# A fitted model's guesses for materials that may not exist

ML-r2SCAN+rVV10 with HSE06 band edges run on I4/mmm Ba4As2O(001) on I-43m Ca4Al6O13(100) finished: VBM of Ba₄As₂O relative to Ca₄Al₆O₁₃ = 4.02 eV
ML-r2SCAN+rVV10 with HSE06 band edges run on Cu₂ZnSiS₄(010) (Pmn2₁)/RbGeI₃(100) (Pm-3m) junction finished: VBM of Cu₂ZnSiS₄ relative to RbGeI₃ = -1.04 eV
ML-r2SCAN+rVV10 with HSE06 band edges run on SnO(001) (P4/nmm)/Rb₃AuO(110) (Pm-3m) junction, fit 2 finished: VBM of SnO relative to Rb₃AuO = 0.03 eV
ML-r2SCAN+rVV10 with HSE06 band edges run on GeSb₂Te₄(0001) (R-3m)/BaSnO₃(100) (Pm-3m) junction finished: VBM of GeSb₂Te₄ relative to BaSnO₃ = 1.70 eV
ML-r2SCAN+rVV10 with HSE06 band edges run on InGaZnO₄(11-20) (R3m)/AlGaN₂(010) (Pmc2₁) [wurtzite (10-10)] junction finished: VBM of InGaZnO₄ relative to AlGaN₂ = -0.71 eV
ML-r2SCAN+rVV10 with HSE06 band edges run on KBr(110) (Fm-3m)/InNbO₄(010) (P2/c) junction finished: VBM of KBr relative to InNbO₄ = 0.20 eV
ML-r2SCAN+rVV10 with HSE06 band edges run on CoAsS(120) (Pca2₁)/Th₃N₄(0001) (R-3m) junction finished: VBM of CoAsS relative to Th₃N₄ = -0.18 eV
ML-r2SCAN+rVV10 with HSE06 band edges run on Cu₂WS₄(001) (I-42m)/Lu₂Si₂O₇(110) (C2/m) junction finished: VBM of Cu₂WS₄ relative to Lu₂Si₂O₇ = 1.48 eV
ML-r2SCAN+rVV10 with HSE06 band edges run on Ba₅Ta₄O₁₅(0001) (P-3m1)/SnSe₂(0001) (P-3m1) junction finished: VBM of Ba₅Ta₄O₁₅ relative to SnSe₂ = 0.11 eV
ML-r2SCAN+rVV10 with HSE06 band edges run on PbZrO₃(001) (Pbam)/InGaAs₂(100) (P-4m2) [zincblende (110)] junction, fit 2 finished: VBM of PbZrO₃ relative to InGaAs₂ = -2.09 eV
ML-r2SCAN+rVV10 with HSE06 band edges run on BaF₂(111) (Fm-3m)/Ca₂Si(100) (Pnma) junction, fit 2 finished: VBM of BaF₂ relative to Ca₂Si = -7.00 eV
ML-r2SCAN+rVV10 with HSE06 band edges run on MgSb₂O₆(100) (P4₂/mnm)/KBr(100) (Fm-3m) junction finished: VBM of MgSb₂O₆ relative to KBr = -1.12 eV
ML-r2SCAN+rVV10 with HSE06 band edges run on ErAuSn(110) (F-43m)/GeAsSe(001) (Pnna) junction, fit 2 (remark: 4f levels left out) finished: VBM of ErAuSn relative to GeAsSe = 1.42 eV
ML-r2SCAN+rVV10 with HSE06 band edges run on In₆S₇(001) (P2₁/m)/InP(110) (F-43m) junction finished: VBM of In₆S₇ relative to InP = 0.47 eV
ML-r2SCAN+rVV10 with HSE06 band edges run on MgAl₂O₄(110) (Fd-3m)/Li₂AgSb(110) (F-43m) junction finished: VBM of MgAl₂O₄ relative to Li₂AgSb = -5.07 eV
ML-r2SCAN+rVV10 with HSE06 band edges run on Fm-3m SrO(100) on P-3m1 PtS2(0001) finished: VBM of SrO relative to PtS₂ = -0.03 eV
ML-r2SCAN+rVV10 with HSE06 band edges run on NaCl(100) (Fm-3m)/HfSe₃(001) (P2₁/m) junction finished: VBM of NaCl relative to HfSe₃ = -1.89 eV
ML-r2SCAN+rVV10 with HSE06 band edges run on Fm-3m PbS(111) on P63/mmc BaAgSb(11-20) finished: VBM of PbS relative to BaAgSb = -0.78 eV
ML-r2SCAN+rVV10 with HSE06 band edges run on KBr(100) (Fm-3m)/SiO₂(10-11) (P3₂21) junction, fit 2 finished: VBM of KBr relative to SiO₂ = 2.24 eV
ML-r2SCAN+rVV10 with HSE06 band edges run on Pm-3m PbTiO3(110) on P4/nmm BaHfN2(001), fit 2 finished: VBM of PbTiO₃ relative to BaHfN₂ = -1.99 eV
ML-r2SCAN+rVV10 with HSE06 band edges run on Imma SiB3(100) on Pm-3m PbTiO3(110) finished: VBM of SiB₃ relative to PbTiO₃ = 1.38 eV
ML-r2SCAN+rVV10 with HSE06 band edges run on HfO₂(111) (Fm-3m)/AlP(100) (F-43m) junction finished: VBM of HfO₂ relative to AlP = -2.76 eV
ML-r2SCAN+rVV10 with HSE06 band edges run on NaF(100) (Fm-3m)/SiC(110) (F-43m) junction finished: VBM of NaF relative to SiC = -4.98 eV
ML-r2SCAN+rVV10 with HSE06 band edges run on Li₂S(111) (Fm-3m)/Sr₂TiO₄(001) (I4/mmm) junction finished: VBM of Li₂S relative to Sr₂TiO₄ = 0.47 eV